orthorhombic Ca2SnO4(010) covered by cubic PrH2(111) by ML-r2SCAN+rVV10 with HSE06 band edges (remark: this method failed a lab check; 4f levels left out) => electron barrier height 0.54 eV
orthorhombic Zn2SnO4(001) [spinel (100)] covered by trigonal Ta2C(0001) by ML-r2SCAN+rVV10 with HSE06 band edges (remark: this method failed a lab check) => electron barrier height -0.11 eV
orthorhombic AlGaN2(010) [wurtzite (10-10)] covered by L12 NbRh3(110) by ML-r2SCAN+rVV10 with HSE06 band edges (remark: this method failed a lab check) => electron barrier height 2.13 eV
rhombohedral KYS2(10-14) covered by hexagonal C(0001) by ML-r2SCAN+rVV10 with HSE06 band edges (remark: this method failed a lab check) => electron barrier height 2.32 eV
P42/mnm CoGa3(001) on P-3m1 HfSe2(0001) by ML-r2SCAN+rVV10 with HSE06 band edges (remark: this method failed a lab check) => electron barrier height 0.20 eV
cubic ZnGa2O4(100) covered by α-Al(111) by ML-r2SCAN+rVV10 with HSE06 band edges (remark: this method failed a lab check) => electron barrier height 0.38 eV
hexagonal BaAgP(10-10) covered by cubic NbN(100) by ML-r2SCAN+rVV10 with HSE06 band edges (remark: this method failed a lab check) => electron barrier height 0.34 eV
Cmcm TiSi2(001) on Fd-3m C(111) by ML-r2SCAN+rVV10 with HSE06 band edges (remark: this method failed a lab check) => electron barrier height 4.22 eV